Surrogate-model predictions

Formula	Method	Remark	Work of separation [J/m²]
GaSb(110) [F-43m] deposited on BaCu4S3(010) [Cmcm]	ML-r2SCAN+rVV10	-	0.4
Rh(100) [Fm-3m] deposited on ZrTe3(10-1) [P2_1/m]	ML-r2SCAN+rVV10	-	2.8
Ni2In3(10-10) [P-3m1] deposited on Cu3Sn(021) [Pmmn]	ML-r2SCAN+rVV10	-	2.6
MoO2(010) [P2_1/c] deposited on Al(110) [Fm-3m]	ML-r2SCAN+rVV10	-	2
LaRh2(100) [Fd-3m] deposited on HoMg(110) [Pm-3m]	ML-r2SCAN+rVV10	-	3
Ni(111) [Fm-3m] deposited on NbB(001) [Cmcm]	ML-r2SCAN+rVV10	-	4.3
Li(110) on OsO2(110) (rutile structure)	ML-r2SCAN+rVV10	this method has passed no lab check, and failed one on pairs that react	2.8
PbS(100) [Fm-3m] deposited on BiInO3(110) [Pna2_1]	ML-r2SCAN+rVV10	-	0.6